Properties predicted by machine learning (not calculations)

When GaAs(001) contacted by V₅Si₃ is calculated with ML-r2SCAN with HSE06 band edges (remark: this method failed a lab check), the electron barrier is 0.63 eV. When Si(110) contacted by WC, with B segregated at the interface is calculated with ML-r2SCAN with HSE06 band edges (remark: this method failed a lab check), the electron barrier is 0.54 eV. When AlN(10-10) contacted by Ru₂Si is calculated with ML-r2SCAN with HSE06 band edges (remark: this method failed a lab check), the electron barrier is 2.74 eV. We ran ML-r2SCAN with HSE06 band edges on Si(111) contacted by IrGa, with Pt segregated at the interface (remark: this method failed a lab check) and found that its electron barrier is 0.72 eV. We ran ML-r2SCAN with HSE06 band edges on 4H-SiC(0001) contacted by Ag₃Sb (remark: this method failed a lab check) and found that its electron barrier is 1.41 eV. When AlN(000-1) contacted by VB₂ is calculated with ML-r2SCAN with HSE06 band edges (remark: this method failed a lab check), the electron barrier is 2.40 eV. We ran ML-r2SCAN with HSE06 band edges on β-Ga₂O₃(001) contacted by ScPt₃ (remark: this method failed a lab check) and found that its electron barrier is 0.26 eV. We ran ML-r2SCAN with HSE06 band edges on Ge(111) contacted by MgCu₂ (remark: this method failed a lab check) and found that its electron barrier is 0.52 eV. When Pt3Zn on SiGe(001) is calculated with ML-r2SCAN with HSE06 band edges (remark: this method failed a lab check), the electron barrier is 0.82 eV. We ran ML-r2SCAN with HSE06 band edges on Fe3Si on GaSb(001) (remark: this method failed a lab check) and found that its electron barrier is 0.37 eV. When GaN(000-1) contacted by Mo₃Si is calculated with ML-r2SCAN with HSE06 band edges (remark: this method failed a lab check), the electron barrier is 0.58 eV. We ran ML-r2SCAN with HSE06 band edges on GaN(0001) contacted by Ca₃Au (remark: this method failed a lab check) and found that its electron barrier is 0.86 eV. We ran ML-r2SCAN with HSE06 band edges on SiGe(110) contacted by Nb₆C₅ (remark: this method failed a lab check) and found that its electron barrier is 0.57 eV. We ran ML-r2SCAN with HSE06 band edges on ScNi2Ga on InAs(001) (remark: this method failed a lab check) and found that its electron barrier is -0.65 eV. We ran ML-r2SCAN with HSE06 band edges on O-terminated diamond(001) contacted by YPt₂ (remark: this method failed a lab check) and found that its electron barrier is 4.16 eV. We ran ML-r2SCAN with HSE06 band edges on Ge(111) contacted by AuIn₂ (remark: this method failed a lab check) and found that its electron barrier is 0.70 eV.